{"compound": "Ti2TePb2O10", "space_group": "C2", "method": "ML-r2SCAN with spin–orbit coupling", "valence spin splitting [meV]": 4.16}